Read every value below as a machine-learned estimate of what the stated method would give, not as a calculation or measurement. Some random noise has been added.

Turning to Zr(0001) in contact with FeB-type TiSi(110) across an interface containing manganese at 0.60 monolayer coverage (remark: not checked against measurements), the ML-estimated r2SCAN relaxed work of separation (impurity left on the energetically preferred surface) amounts to about 3.50 J m-2.
For the Nb-Sb pair (Nb_Ge–Sb_O) in tetragonal GeO2, ML-estimated HSE06 gives the binding energy (positive if they attract) (between neutral defects) as 0.7 eV.
If you need the pairing energy (> 0 is attractive) for neutral defects for a chlorine–hafnium defect pair (Cl_Ge–Hf_i) in Ge, ML-estimated HSE06 gives 2.5 eV.
What does ML-estimated r2SCAN give for the relaxed separation work of Sn(100) on B-terminated aluminium diboride-type ScB₂(11-21) with an amount of oxygen equivalent to 3/4 ML between them (remark: not checked against measurements)? 0.46 J m-2.
At the ML-estimated HSE06 level, the binding energy (positive if they attract) (between neutral defects) for the complex formed by a hafnium substitutional on silicon and a palladium substitutional on germanium in zinc-blende Si0.5Ge0.5 (F-43m, an ordered alloy) is 1.4 eV.
ML-estimated r2SCAN | an interface between Ta and Si(110) containing substitutional sulfur (remark: an idealized interface) | interface segregation energy (referenced to the dopant inside the semiconductor, negative if the best interface site attracts it) | -1.7 eV
The ML-estimated r2SCAN+rVV10 functional places the relaxed work of separation for an interface holding 8.3e14 oxygen atoms per square centimetre between Sn(100) and MnP-type PtSi(210) (remark: this method has passed no lab check, and failed one on pairs that react) at 1.6 J m-2.
